Surrogate-model predictions for possibly hypothetical materials:

MgNH [Pnma], hydrogen monovacancy (VH) | ML-r2SCAN with HSE06 band edges (remark: further charges may be stable) | trap level E$_{t}$ − E$_{v}$ (0/−): 1.58 eV
CsK2CoO2 [I4/mmm], Ni on Co's site | ML-HSE (remark: further charges may be stable) | trap level E$_{t}$ − E$_{v}$ (0/−): 1.98 eV
AgZn$_{2}$AlTe$_{4}$ [I$\bar{4}$2m], tellurium monovacancy (VTe) | ML-r2SCAN+rVV10 with HSE06 band edges (remark: further charges may be stable) | trap level E$_{t}$ − E$_{v}$ (0/−): 1.29 eV
AlAgNa2S4 [I-4, #82], Dy on the Ag site | ML-r2SCAN with HSE06 band edges (remark: further charges may be stable; 4f levels left out) | trap level E$_{t}$ − E$_{v}$ (0/−): 1.85 eV
Cu2MgSnTe4 [I-42m], Cu vacancy | ML-DD-RSH-CAM (remark: further charges may be stable) | trap level E$_{t}$ − E$_{v}$ (0/−): 0.02 eV
SrMoO$_{4}$ [P2$_{1}$/c], hydrogen at an interstitial site ($\mathrm{H_{i}}$) | ML-DD-RSH-CAM (remark: further charges may be stable) | trap level E$_{t}$ − E$_{v}$ (0/−): 6.47 eV
SrS$_{3}$ [Aea2], selenium dopant on a sulfur site (SeS) | ML-r2SCAN+rVV10 with HSE06 band edges (remark: further charges may be stable) | trap level E$_{t}$ − E$_{v}$ (0/−): 1.59 eV
MgCd$_{2}$ZnTe$_{4}$ [I$\bar{4}$], nitrogen dopant on a tellurium site (NTe) | ML-DD-RSH-CAM (remark: further charges may be stable) | trap level E$_{t}$ − E$_{v}$ (0/−): 0.14 eV
Ba$_{2}$GeAs$_{2}$ [P2$_{1}$/c], oxygen dopant on an arsenic site (OAs) | ML-HSE (remark: further charges may be stable) | trap level E$_{t}$ − E$_{v}$ (0/−): 0.58 eV
Ba$_{3}$Sc$_{4}$O$_{9}$ [R$\bar{3}$m], zirconium dopant on a scandium site (ZrSc) | ML-DD-RSH-CAM (remark: further charges may be stable) | trap level E$_{t}$ − E$_{v}$ (0/−): 5.58 eV
InGa$_{7}$O$_{12}$ [P$\bar{1}$], magnesium dopant on a gallium site (MgGa) | ML-r2SCAN with HSE06 band edges (remark: further charges may be stable) | trap level E$_{t}$ − E$_{v}$ (0/−): 1.25 eV
GeC [R3m], antimony dopant on a germanium site (SbGe) | ML-HSE (remark: further charges may be stable) | trap level E$_{t}$ − E$_{v}$ (0/−): 2.69 eV
GaSe [P63/mmc], O on Se's site | ML-r2SCAN+rVV10 with HSE06 band edges (remark: further charges may be stable) | trap level E$_{t}$ − E$_{v}$ (0/−): 1.63 eV
CeMnAsO [P4/nmm], bromine dopant on an oxygen site (BrO) | ML-r2SCAN with HSE06 band edges (remark: further charges may be stable) | trap level E$_{t}$ − E$_{v}$ (0/−): 1.51 eV
LaSiBO5 [P31], Al on Si's site | ML-HSE (remark: further charges may be stable) | trap level E$_{t}$ − E$_{v}$ (0/−): 0.80 eV
Ag$_{2}$InAlSe$_{4}$ [I$\bar{4}$], silver on the indium site (AgIn) | ML-r2SCAN+rVV10 with HSE06 band edges (remark: further charges may be stable) | trap level E$_{t}$ − E$_{v}$ (0/−): 0.64 eV